Q: What does ML-r2SCAN give for YSc2Mg (space group #99)?
A: The absorption of a small sphere in water (700 to 1350 nm) is 6.3 μm²/μm³.

Task: estimate the ML-r2SCAN result for La3MnAlS7 (space group P63).
Answer: distance to the next conduction band of its spin 0.0 eV